Formula & Method & Remark & Work of separation [J/m²] \\
\hline
P-1 Te3SeO8(001) on Fm-3m GeTe(100), fit 2 & ML-r2SCAN+rVV10 & this method failed a lab check & 0.26 \\